Cl in W at 400 K by ML-DFT-r2SCAN => free energy of solute segregation to grain boundaries -2.81 eV
Co alloyed with Rh (T = 900 K) by ML-DFT-r2SCAN => free energy of solute segregation to grain boundaries -0.22 eV
Ag alloyed with Y (T = 550 K) by ML-DFT-r2SCAN => free energy of solute segregation to grain boundaries -0.42 eV
Pt alloyed with O (T = 400 K) by ML-DFT-r2SCAN => free energy of solute segregation to grain boundaries -0.59 eV
F in an hcp Co matrix (T = 500 K) by ML-DFT-r2SCAN => free energy of solute segregation to grain boundaries -1.15 eV
H in Ti at 550 K by ML-DFT-r2SCAN => free energy of solute segregation to grain boundaries 0.01 eV
Co alloyed with Sn (T = 750 K) by ML-DFT-r2SCAN => free energy of solute segregation to grain boundaries -0.64 eV
Al alloyed with V (T = 550 K) by ML-DFT-r2SCAN => free energy of solute segregation to grain boundaries -0.22 eV
Ni alloyed with Ca (T = 800 K) by ML-DFT-r2SCAN => free energy of solute segregation to grain boundaries -1.59 eV
Zn in an hcp Co matrix (T = 500 K) by ML-DFT-r2SCAN => free energy of solute segregation to grain boundaries -0.13 eV
Mn in Al at 550 K by ML-DFT-r2SCAN => free energy of solute segregation to grain boundaries -0.10 eV
Ag alloyed with In (T = 600 K) by ML-DFT-r2SCAN => free energy of solute segregation to grain boundaries -0.12 eV
Al alloyed with Mn (T = 900 K) by ML-DFT-r2SCAN => free energy of solute segregation to grain boundaries -0.09 eV
Cu alloyed with S (T = 700 K) by ML-DFT-r2SCAN => free energy of solute segregation to grain boundaries -0.96 eV
Al alloyed with Re (T = 750 K) by ML-DFT-r2SCAN => free energy of solute segregation to grain boundaries -0.29 eV
Al alloyed with V (T = 600 K) by ML-DFT-r2SCAN => free energy of solute segregation to grain boundaries -0.22 eV
Cu alloyed with Rh (T = 500 K) by ML-DFT-r2SCAN => free energy of solute segregation to grain boundaries -0.13 eV
O in hcp Co at 500 K by ML-DFT-r2SCAN => free energy of solute segregation to grain boundaries -0.91 eV
Cu alloyed with Ga (T = 750 K) by ML-DFT-r2SCAN => free energy of solute segregation to grain boundaries -0.22 eV
W alloyed with Cl (T = 500 K) by ML-DFT-r2SCAN => free energy of solute segregation to grain boundaries -2.81 eV
Au alloyed with Sn (T = 550 K) by ML-DFT-r2SCAN => free energy of solute segregation to grain boundaries -0.34 eV
Cu alloyed with Sc (T = 550 K) by ML-DFT-r2SCAN => free energy of solute segregation to grain boundaries -0.83 eV
Mo alloyed with Re (T = 800 K) by ML-DFT-r2SCAN => free energy of solute segregation to grain boundaries -0.28 eV